Surrogate-model predictions

TiN (001) on a SrF2 (111) substrate by ML-r²SCAN+rVV10 (remark: this method failed a lab check: a work of adhesion's change between two substrates) => work of separation 0.53 J/m²
Pm-3m SrMg(100) on Fm-3m MgS(100) by ML-r²SCAN+rVV10 (remark: this method failed a lab check: work of separation) => work of separation 0.71 J/m²